{"formula": "amorphous In83Ta17 (at.%)", "xc": "ML-r2SCAN+rVV10", "remark": "a learned potential made the glass", "Young's modulus [GPa]": 53}
{"formula": "cubic PbIn26N27", "sg": "F-43m, no. 216", "xc": "ML-r2SCAN meta-GGA", "bulk modulus [GPa]": 142}
{"formula": "trigonal SiO2(10-10)/SrAu2O4(100) interface", "xc": "ML-r2SCAN+rVV10", "remark": "this method failed a lab check", "work of separation [J/m²]": 2.98}
{"formula": "LaMg3Bi3", "sg": "P63/m", "case": "(12-31) surface", "xc": "ML-r2SCAN meta-GGA", "surface energy [J/m2]": 0.45}
{"formula": "defect chalcopyrite ZnIn2Te4", "case": "vacancy on the Zn sublattice, Δμ at the growth limit of lowest defect ΔH_f", "xc": "ML-r2SCAN+rVV10 with HSE06 band edges", "remark": "further charges may be stable", "formation energy with Fermi level in mid gap [eV]": 0.68}
{"formula": "Mg2ZnHgSe4", "sg": "I-42d", "xc": "ML-GW (G₀W₀@r2SCAN)", "predicted band gap [eV]": 2.63}
{"formula": "monoclinic La3Sc2AlO9", "sg": "P21/c, no. 14", "xc": "ML-r2SCAN meta-GGA", "shear modulus [GPa]": 87}
{"formula": "tetragonal Ga2AsP", "sg": "I-42d, no. 122", "case": "(101) slab, from the bulk band edges", "xc": "ML-r2SCAN meta-GGA", "ionization energy [eV]": 5.00}